Machine-learning estimates, not calculations

ML-predicted HSE06 gives a Zn dopant on a Sr site paired with a Nb dopant on a Ti site in tetragonal strontium titanate (I4/mcm) (remark: shallow levels aren't counted) an ε(+/-) − Ev of 3.28 eV.

ML-HSE06 predicts that a F interstitial paired with a Zn dopant on a C site in 4H-silicon carbide has a binding energy (energy cost of separating the pair) for Zn_C′ + F_i′ -> (Zn_C–F_i)′′ of 0.41 eV.

estimated r2SCAN gives Ga hopping between interstitial positions in orthorhombic yttrium fluoride (q = +3) a migration barrier of 1.66 eV.

ML-predicted HSE06 predicts that a W dopant on an Al site paired with a B dopant on an Al site in theta-alumina (remark: shallow levels aren't counted) has an Ec − ε(0/-) of 0.86 eV.

ML-r2SCAN gives Mn hopping between interstitial positions in zinc blende indium phosphide (q = +3) a migration barrier of 1.21 eV.

ML-estimated HSE06 gives a Cr interstitial paired with a B dopant on a Ge site in zinc blende SiGe (ordered alloy) a binding energy (energy cost of separating the pair) for B_Ge′ + Cr_i^{••} -> (B_Ge–Cr_i)^{•} of 0.79 eV.

ML-predicted HSE06 gives a Si-site vacancy paired with a B dopant on a Si site in β-silicon nitride a binding energy (energy cost of separating the pair) for B_Si^{×} + V_Si^{×} + h⁺ -> (B_Si–V_Si)^{•} of 1.69 eV.

ML-estimated HSE06 predicts that a F interstitial paired with a La dopant on a Hf site in monoclinic hafnium oxide has a binding energy (energy cost of separating the pair) for Fermi level at the host's own trapped hole's level of 1.34 eV.

ML-estimated HSE06 gives a P dopant on an O site paired with a Ca dopant on a Zn site in B4 zinc oxide a binding energy (energy cost of separating the pair) for Ca_Zn^{×} + P_O′ -> (Ca_Zn–P_O)′ of -0.39 eV.

ML-HSE06 gives a Cu interstitial paired with a native C interstitial in carbon (Fd-3m) (remark: shallow levels aren't counted) an ε(0/-) − Ev of 3.49 eV.

ML-r2SCAN gives vanadium migration by the interstitial mechanism in Ga2O3 (C2/m) (β-phase, charge +4) a migration barrier of 1.02 eV.

estimated HSE06 predicts that a Ga dopant on a Ce site paired with a C dopant on an O site in ceria (CeO2) has a binding energy (energy cost of separating the pair) for neutral defects of 3.48 eV.